It is known that K2Ba2Cr3O12 has an ML-estimated refraction index of 1.85. It is known that Eu2TeSeO4 has an ML-estimated melting temperature of 1571 kelvins. It is known that ZnNCu2 has an ML-estimated C_11 of 321 gigapascals. It is known that CsAg2ScS3 has an ML-estimated band gap of 2.2 electron volts. It is known that LiF0.2Cl0.8 (space group Fm-3m) has an ML-estimated band gap of 9.3 electron volts. It is known that Co0.9Cu0.1F2 has an ML-estimated volume per atom of 11.60 Å³. It is known that NdCr3Bi2 [P-3m1] has an ML-estimated lattice parameter a of 5.54 Å. It is known that La2SiIr2O9 has an ML-estimated Debye temperature of 465 kelvins. It is known that Hg7.5P4Cl5.99Br0.01 has an ML-estimated band gap of 2.3 electron volts. It is known that Sn0.1Ge0.9Sb4Te7 has an ML-estimated band gap of 0.22 electron volts. It is known that InOCl0.5Br0.5 has an ML-estimated band gap of 3.7 electron volts. It is known that Eu3Bi4O9 has an ML-estimated band gap of 2.3 electron volts.